# Values estimated by a neural network for materials that may not exist (not first-principles results)

ML-r2SCAN+rVV10 run on ML WS₂/Cr (110) finished: energy per unit area to separate the interface into unrelaxed slabs = 1.73 J/m^2
ML-r2SCAN+rVV10 run on ML PbI₂/PtTe finished: energy per unit area to separate the interface into unrelaxed slabs = 0.22 J/m^2
ML-r2SCAN+rVV10 run on ML WSi₂N₄/NbSe₂ finished: energy per unit area to separate the interface into unrelaxed slabs = 0.31 J/m^2
ML-r2SCAN+rVV10 run on ML MoSSe (Se side down)/Ru (0001) finished: energy per unit area to separate the interface into unrelaxed slabs = 1.45 J/m^2
ML-r2SCAN+rVV10 run on ML BiOBr/As (0001) finished: energy per unit area to separate the interface into unrelaxed slabs = 0.24 J/m^2
ML-r2SCAN+rVV10 run on ML SnS₂/VN (100) finished: energy per unit area to separate the interface into unrelaxed slabs = 0.86 J/m^2
ML-r2SCAN+rVV10 run on ML SnSe₂/In (001) finished: energy per unit area to separate the interface into unrelaxed slabs = 1.26 J/m^2
ML-r2SCAN+rVV10 run on ML h-BN/NbS₂ finished: energy per unit area to separate the interface into unrelaxed slabs = 0.29 J/m^2
ML-r2SCAN+rVV10 run on ML TiS₃/NiSi₂ (111) finished: energy per unit area to separate the interface into unrelaxed slabs = 0.62 J/m^2
ML-r2SCAN+rVV10 run on ML GaSe/Ag (111) finished: energy per unit area to separate the interface into unrelaxed slabs = 0.50 J/m^2
ML-r2SCAN+rVV10 run on ML Sb₂Te₃/Ni (100) finished: energy per unit area to separate the interface into unrelaxed slabs = 2.68 J/m^2
ML-r2SCAN+rVV10 run on ML GeSe/As (011̄2) finished: energy per unit area to separate the interface into unrelaxed slabs = 0.43 J/m^2
ML-r2SCAN+rVV10 run on ML SnO/Hf (0001) finished: energy per unit area to separate the interface into unrelaxed slabs = 1.58 J/m^2
ML-r2SCAN+rVV10 run on monolayer TiS3 on VTe2 finished: energy per unit area to separate the interface into unrelaxed slabs = 0.31 J/m^2
ML-r2SCAN+rVV10 run on monolayer PbI2 on TiC(100) finished: energy per unit area to separate the interface into unrelaxed slabs = 0.28 J/m^2
ML-r2SCAN+rVV10 run on ML SnS₂/Sn (100) finished: energy per unit area to separate the interface into unrelaxed slabs = 0.45 J/m^2